Br6 Cd1 Cs4 I6 Mg1 Sr2 in P-3m1 was studied in ML-r2SCAN+rVV10, where its effective mass of electrons equals 0.47 m0. Within ML-DFT-r2SCAN, OsSiAsP in Pnma is found to have an effective mass of electrons of 0.57 m0. Fe5 Mo4 O18 in P-1 was studied in ML-r2SCAN+U, where its effective mass of electrons equals 19.1 m0. Within ML-r2SCAN+U, Mo1 O6 W1 in R3 is found to have an effective mass of electrons of 1.12 m0. Br8 Ca2 Mn1 Sr1 in P2/m was studied in ML-r2SCAN+U+rVV10, where its effective mass of electrons equals 3.0 m0. Within ML-r2SCAN+U+rVV10, Cl51 Cr21 S7 Ti1 in Pbcn is found to have an effective mass of electrons of 10.4 m0. Within ML-r2SCAN+U, K2UTiO6 in Fm-3m is found to have an effective mass of electrons of 13.9 m0. Cd1 H1 Hg1 O5 P1 in Pnma was studied in ML-DFT-r2SCAN, where its effective mass of electrons equals 0.46 m0.